Estimated by a model fitted to DFT

## YAlO3(100)–Sr(111) interface
ML-predicted r²SCAN+rVV10 results
remark: this method failed a lab check: a work of adhesion's change between two substrates
work of separation: 1.06 J/m²

## Cmcm HfTe5(010) on Fm-3m CaF2(111)
ML-predicted r²SCAN+rVV10 results
remark: this method failed a lab check: work of separation
work of separation: 0.19 J/m²